{"compound": "SiTeI", "space_group": "C2/m", "method": "ML-r2SCAN+rVV10", "effective mass of electrons [m₀]": 0.4}
{"compound": "K2Na2TiV4PdO12", "space_group": "P-1", "method": "ML-DFT (r2SCAN)", "effective mass of electrons [m₀]": 8}
{"compound": "Na2(BH4)Br", "space_group": "I41/a", "method": "ML-r2SCAN+rVV10", "effective mass of electrons [m₀]": 0.5}
{"compound": "(NH4)2Pb7O15", "space_group": "Cm", "method": "ML-DFT (r2SCAN)", "effective mass of electrons [m₀]": 0.5}
{"compound": "GeSe", "space_group": "P21/m", "method": "ML-r2SCAN+rVV10", "effective mass of electrons [m₀]": 0.22}
{"compound": "Li4Zr5O12", "space_group": "P-3m1", "method": "ML-DFT (r2SCAN)", "effective mass of electrons [m₀]": 1.2}
{"compound": "Mg2InCr3O8", "space_group": "P1", "method": "ML-DFT (r2SCAN)", "effective mass of electrons [m₀]": 1.9}
{"compound": "C8H7IO", "space_group": "Pc", "method": "ML-r2SCAN+rVV10", "effective mass of electrons [m₀]": 5}
{"compound": "Y7Mn8SbTe8O48", "space_group": "P-1", "method": "ML-r2SCAN+U", "effective mass of electrons [m₀]": 5}
{"compound": "Ra9Sc2Si6O24", "space_group": "Cm", "method": "ML-DFT (r2SCAN)", "effective mass of electrons [m₀]": 0.5}
{"compound": "MnTaO4", "space_group": "C2/m", "method": "ML-r2SCAN+U", "effective mass of electrons [m₀]": 2.3}
{"compound": "C13H10N4O4", "space_group": "P-1", "method": "ML-r2SCAN+rVV10", "effective mass of electrons [m₀]": 8}
{"compound": "Ra2CePdO6", "space_group": "Fm-3m", "method": "ML-DFT (r2SCAN)", "effective mass of electrons [m₀]": 8}
{"compound": "AgInO(SeO4)", "space_group": "C2/c", "method": "ML-DFT (r2SCAN)", "effective mass of electrons [m₀]": 0.4}
{"compound": "C15H15F2NO3", "space_group": "P21/m", "method": "ML-r2SCAN+rVV10", "effective mass of electrons [m₀]": 7}
{"compound": "CaYAl3O7", "space_group": "C2", "system": "carriers: electrons", "method": "ML-HSE06 with spin-orbit coupling where it matters, over all directions", "effective mass of electrons [m₀]": 0.5}
{"compound": "CaSO4", "space_group": "Cmcm", "method": "ML-HSE06 with spin-orbit coupling where it matters, over all directions", "effective mass of electrons [m₀]": 0.5}
{"compound": "AgBe2GaSe4", "space_group": "I-42m", "method": "ML-r2SCAN+rVV10", "effective mass of electrons [m₀]": 0.26}
{"compound": "MnP4O12", "space_group": "Pbcn", "method": "ML-r2SCAN+U", "effective mass of electrons [m₀]": 11}
{"compound": "MgMn8Si8Se3O26", "space_group": "P-1", "method": "ML-r2SCAN+U+rVV10", "effective mass of electrons [m₀]": 6}
{"compound": "YCr3Se3I4Cl2", "space_group": "P21/m", "method": "ML-r2SCAN+rVV10", "effective mass of electrons [m₀]": 1.9}
{"compound": "BaPaTaO6", "space_group": "Pna21", "method": "ML-DFT (r2SCAN)", "effective mass of electrons [m₀]": 22}
{"compound": "K2Te2O7", "space_group": "P321", "method": "ML-HSE06 + spin-orbit coupling", "effective mass of electrons [m₀]": 0.5}
{"compound": "AlMoPO6", "space_group": "P1", "method": "ML-r2SCAN+U", "effective mass of electrons [m₀]": 5}